Predictions of a model fitted to DFT for materials that may not exist.

crystal  functional  remark  formation energy [eV/atom]
Al<sub>2</sub>O<sub>3</sub>–Bi<sub>2</sub>O<sub>3</sub> glass (68 mol% Al<sub>2</sub>O<sub>3</sub>, 32 mol% Bi<sub>2</sub>O<sub>3</sub>)  ML-r2SCAN+rVV10  a learned potential made the glass  -2.61
In<sub>2</sub>O<sub>3</sub>–SnO<sub>2</sub>–Ga<sub>2</sub>O<sub>3</sub>–ZnO glass (27 mol% In<sub>2</sub>O<sub>3</sub>, 39.4 mol% SnO<sub>2</sub>, 19 mol% Ga<sub>2</sub>O<sub>3</sub>, 14.6 mol% ZnO)  ML-r2SCAN+rVV10  a learned potential made the glass  -1.81
non-crystalline Cu<sub>63</sub>Ta<sub>37</sub> (at.%)  ML-r2SCAN  a learned potential made the glass  0.16
B<sub>13</sub>P<sub>87</sub> glass (at.%)  ML-r2SCAN  a learned potential made the glass  -0.04
Al<sub>2</sub>O<sub>3</sub>–SrO–HfO<sub>2</sub> glass (37.9 mol% Al<sub>2</sub>O<sub>3</sub>, 38.6 mol% SrO, 23.4 mol% HfO<sub>2</sub>)  ML-r2SCAN+rVV10  a learned potential made the glass  -3.36
amorphous Sc38W34Al28 oxynitride with 50% N  ML-r2SCAN+rVV10  a learned potential made the glass  -2.17
In<sub>37</sub>As<sub>6</sub>Se<sub>57</sub> glass (at.%)  ML-r2SCAN+rVV10  a learned potential made the glass  -0.52
amorphous Si64H36 at 2.146 g/cm³  ML-r2SCAN+rVV10  a learned potential made the glass  0.22
amorphous Nb76H24 at 1.821 g/cm³  ML-r2SCAN+rVV10  a learned potential made the glass  0.05
HfO<sub>2</sub>–Lu<sub>2</sub>O<sub>3</sub>–Al<sub>2</sub>O<sub>3</sub> glass (88.3 mol% HfO<sub>2</sub>, 8.4 mol% Lu<sub>2</sub>O<sub>3</sub>, 3.4 mol% Al<sub>2</sub>O<sub>3</sub>)  ML-r2SCAN+rVV10  a learned potential made the glass  -3.73
amorphous Ge4In4Te76Se16  ML-r2SCAN+rVV10  a learned potential made the glass  0.04
TeO<sub>2</sub>–ZnO glass (54 mol% TeO<sub>2</sub>, 46 mol% ZnO)  ML-r2SCAN+rVV10  a learned potential made the glass  -1.31
SnO<sub>2</sub>–ZrO<sub>2</sub>–In<sub>2</sub>O<sub>3</sub> glass (50.3 mol% SnO<sub>2</sub>, 38 mol% ZrO<sub>2</sub>, 11.7 mol% In<sub>2</sub>O<sub>3</sub>)  ML-r2SCAN+rVV10  a learned potential made the glass  -2.42
Si<sub>65</sub>N<sub>30</sub>O<sub>5</sub> glass (at.%, density 2.254 g/cm³)  ML-r2SCAN+rVV10  a learned potential made the glass  -0.57
SiO<sub>2</sub>–Ga<sub>2</sub>O<sub>3</sub>–Sc<sub>2</sub>O<sub>3</sub> glass (63 mol% SiO<sub>2</sub>, 28.8 mol% Ga<sub>2</sub>O<sub>3</sub>, 8.2 mol% Sc<sub>2</sub>O<sub>3</sub>)  ML-r2SCAN+rVV10  a learned potential made the glass  -2.64
TeO<sub>2</sub>–SiO<sub>2</sub>–Ga<sub>2</sub>O<sub>3</sub> glass (62 mol% TeO<sub>2</sub>, 31 mol% SiO<sub>2</sub>, 7 mol% Ga<sub>2</sub>O<sub>3</sub>)  ML-r2SCAN+rVV10  a learned potential made the glass  -1.73
non-crystalline Co<sub>77</sub>Zn<sub>5</sub>P<sub>18</sub> (at.%)  ML-r2SCAN  a learned potential made the glass  -0.08
P<sub>9</sub>Te<sub>31</sub>Se<sub>60</sub> glass (at.%)  ML-r2SCAN+rVV10  a learned potential made the glass  0.09
Si<sub>54</sub>N<sub>40</sub>C<sub>6</sub> glass (density 2.381 g/cm³)  ML-r2SCAN+rVV10  a learned potential made the glass  -0.56
TiO<sub>2</sub>–WO<sub>3</sub>–La<sub>2</sub>O<sub>3</sub> glass (51.6 mol% TiO<sub>2</sub>, 38.5 mol% WO<sub>3</sub>, 9.9 mol% La<sub>2</sub>O<sub>3</sub>)  ML-r2SCAN+rVV10  a learned potential made the glass  -2.96
non-crystalline Al<sub>59</sub>Ga<sub>10</sub>B<sub>22</sub>P<sub>9</sub> (at.%)  ML-r2SCAN  a learned potential made the glass  0.01
amorphous Ga55Ge34Hf11 oxide  ML-r2SCAN+rVV10  a learned potential made the glass  -2.09
MgO–B<sub>2</sub>O<sub>3</sub>–Y<sub>2</sub>O<sub>3</sub> glass (82.4 mol% MgO, 14.1 mol% B<sub>2</sub>O<sub>3</sub>, 3.5 mol% Y<sub>2</sub>O<sub>3</sub>)  ML-r2SCAN+rVV10  a learned potential made the glass  -2.92
amorphous Hf68Bi32 oxynitride with 33% N  ML-r2SCAN+rVV10  a learned potential made the glass  -2.47